Estimated by a model fitted to DFT

nickel germanide (001) on top of AlB2-type yttrium disilicide (101̄1) by surrogate r2SCAN+rVV10 -> W_sep 2.05 J/m²
Fd-3m Bi2Sn2O7(110) on Fd-3m La2Hf2O7(110) by surrogate r2SCAN+rVV10 -> W_sep 2.56 J/m²
tetragonal yttrium disilicide (001) on top of sodium lutetium sulfide (101̄4) by surrogate r2SCAN+rVV10 (remark: this method failed a lab check: work of separation) -> W_sep 0.76 J/m²
trinickel diselenide (101̄1) on top of cubic niobium nitride (100) by surrogate r2SCAN+rVV10 -> W_sep 1.26 J/m²
lithium phosphide (0001) on top of KTbS₂(0001) by surrogate r2SCAN+rVV10 -> W_sep 0.4 J/m²
cobalt aluminide (110) on ditantalum boride (101) (CuAl2 structure) by surrogate r2SCAN+rVV10 (remark: this method has passed no lab check, and failed one on pairs that react) -> W_sep 4.26 J/m²
potassium hexachloropalladate(IV) (111) on top of xenon(111) by surrogate r2SCAN+rVV10 -> W_sep 0.12 J/m²
HoMg(100) on top of tetragonal hafnium oxide (100) by surrogate r2SCAN+rVV10 (remark: this method failed a lab check: work of separation) -> W_sep 2.03 J/m²
Cu(111) on TiSi2(010) (C54 structure) by surrogate r2SCAN+rVV10 (remark: this method has passed no lab check, and failed one on pairs that react) -> W_sep 3.02 J/m²
Nb₃S₄(112̄0) on top of V₃Ge(100) by surrogate r2SCAN+rVV10 -> W_sep 2.3 J/m²
cesium lead chloride (100) on top of zinc gallate (100) by surrogate r2SCAN+rVV10 -> W_sep 1.12 J/m²
SrAgP(101̄0) on top of Ba₂ZrO₄(001) by surrogate r2SCAN+rVV10 -> W_sep 0.81 J/m²
platinum(100) on top of aluminum arsenide (110) by surrogate r2SCAN+rVV10 (remark: this method failed a lab check: work of separation) -> W_sep 3.44 J/m²
praseodymium(0001) on top of rhombohedral alumina(0001) by surrogate r2SCAN+rVV10 (remark: this method failed a lab check: work of separation) -> W_sep 1.93 J/m²
NbRu(101) on top of platinum(100) by surrogate r2SCAN+rVV10 -> W_sep 5.46 J/m²
ThRh₃(100) on top of tantalum diboride (101̄1) by surrogate r2SCAN+rVV10 -> W_sep 4.72 J/m²
LiAlSi(110) on top of cubic germanium telluride (110) by surrogate r2SCAN+rVV10 -> W_sep 1.09 J/m²
Pbam Bi2Al4O9(100) on P21/c LaTaO4(100) by surrogate r2SCAN+rVV10 -> W_sep 0.89 J/m²
ruthenium(101̄1) on top of ThNiSn(110) by surrogate r2SCAN+rVV10 (remark: this method failed a lab check: work of separation) -> W_sep 3.64 J/m²
calcium hydride bromide (001) on top of strontium orthovanadate (011̄2) by surrogate r2SCAN+rVV10 -> W_sep 0.33 J/m²
Pb(001) on WO3(001) (monoclinic tungsten trioxide structure) by surrogate r2SCAN+rVV10 (remark: this method failed a lab check: a work of adhesion's change between two substrates) -> W_sep 0.58 J/m²
Pnma PbBr2(100) on Fm-3m GeTe(100) by surrogate r2SCAN+rVV10 -> W_sep 0.2 J/m²
iridium(110) on top of Ru₂B₃(101̄0) by surrogate r2SCAN+rVV10 -> W_sep 4.97 J/m²
gallium(010) on MgB-terminated magnesium diboride (101̄4) (aluminium diboride structure) by surrogate r2SCAN+rVV10 (remark: this method has passed no lab check, and failed one on pairs that react) -> W_sep 2.05 J/m²
Ti₅Si₄(100) on top of dititanium nitride (110) by surrogate r2SCAN+rVV10 -> W_sep 3.87 J/m²
Pm-3m VRh3(110) on Pm-3m TiRe(110) by surrogate r2SCAN+rVV10 -> W_sep 5.06 J/m²
titanium disilicide (010) (Cmcm) on top of strontium titanate (100) by surrogate r2SCAN+rVV10 (remark: this method failed a lab check: work of separation) -> W_sep 2.03 J/m²
trinickel diselenide (011̄2) on top of zinc telluride (100) by surrogate r2SCAN+rVV10 (remark: this method failed a lab check: work of separation) -> W_sep 1.15 J/m²
sodium(110) on top of beryllium sulfide (100) by surrogate r2SCAN+rVV10 (remark: this method failed a lab check: work of separation) -> W_sep 0.87 J/m²
copper germanide (001) on top of chromium tetraboride (100) by surrogate r2SCAN+rVV10 -> W_sep 3.66 J/m²
Zr₅Si₃(101̄0) on top of tetrairon nitride (100) by surrogate r2SCAN+rVV10 -> W_sep 4.42 J/m²
niobium gallium carbide (0001) on top of Mo₃Te₄(112̄0) by surrogate r2SCAN+rVV10 -> W_sep 2.2 J/m²